## MnAc3S2O9 [#5]
ML-r2SCAN+U results
formation energy per atom: -2.8 eV/atom

## indium chromium oxide (In6CrO12) [#148]
ML-r²SCAN results
lattice contribution to the thermal conductivity at 300 K (directional average, single isotope per element, r2SCAN + BTE): 2.0 W/(m·K)

## MgS0.4375Se0.4375Te0.125/InAlAs (In content 31.25%) heterostructure, coherently strained to (110)-oriented InP
ML-HSE06 + spin-orbit coupling results
remark: this method failed a lab check
valence-band edge of MgS0.4375Se0.4375Te0.125 above that of In0.3125Al0.6875As: -1.4 eV

## BaZrO3/CaSnO3 heterostructure, coherently strained to (001)-oriented SrTiO3
an ML model of a dielectric-dependent hybrid + spin-orbit coupling results
remark: this method failed a lab check
conduction-band edge of CaSnO3 above that of BaZrO3: -0.6 eV